A fitted model's guesses (not calculations):

Y2TaMnSi2 [#115]
functional: ML-r2SCAN
plasma frequency: 2.4 eV

Ti4GaSb [#12]
functional: ML-r2SCAN
plasma frequency: 2.7 eV

YNi4Ir8 [#113]
functional: ML-r2SCAN
plasma frequency: 3.1 eV

La5Ir4Au [#71]
functional: ML-r2SCAN
plasma frequency: 3.4 eV

La2Au6Co [#164]
functional: ML-r2SCAN
plasma frequency: 3.3 eV

Sr6Pd2Pt [#58]
functional: ML-r2SCAN
plasma frequency: 2.0 eV

Sn4RhSc3 [#123]
functional: ML-r2SCAN
plasma frequency: 4.1 eV

Ce2InN3 [#71]
functional: ML-r2SCAN
plasma frequency: 1.5 eV

UPt2Sn [P63/mmc]
functional: ML-r2SCAN
plasma frequency: 2.9 eV

MnIn7NiSn2 [I4mm]
functional: ML-r2SCAN
plasma frequency: 4.2 eV

VWSi2 [#6]
functional: ML-r2SCAN
plasma frequency: 3.2 eV

Y3NiAu2In3 [#189]
functional: ML-r2SCAN
plasma frequency: 3.7 eV

Sr12Fe11PdO35 [#143]
functional: ML-r²SCAN+U
plasma frequency: 1.3 eV

Pt5CuIn4 [P-3m1]
functional: ML-r2SCAN
plasma frequency: 6.4 eV

Mg4Ta3Ni3N5 [#227]
functional: ML-r2SCAN
plasma frequency: 2.1 eV

RbZrTi4NbSi10As2 [#44]
functional: ML-r2SCAN
plasma frequency: 3.1 eV

Ca2PdAu3Zn4 [#115]
functional: ML-r2SCAN
plasma frequency: 5.2 eV

Ta2PbC [#194]
functional: ML-r2SCAN
plasma frequency: 5.6 eV

La2NiZn [#38]
functional: ML-r2SCAN
plasma frequency: 3.3 eV

Y2Zr7CoBi4C2 [#38]
functional: ML-r2SCAN
plasma frequency: 2.0 eV

Ba3Y3Sb2N [#8]
functional: ML-r2SCAN
plasma frequency: 1.6 eV

Hf5CuSb3 [#193]
functional: ML-r²SCAN+rVV10
plasma frequency: 3.0 eV

NiBiSe4 [#12]
functional: ML-r²SCAN+rVV10
plasma frequency: 2.9 eV

Y2BeSi2 [Pmm2]
functional: ML-r²SCAN, from the Fermi surface
mean plasma energy ħω_p: 3.3 eV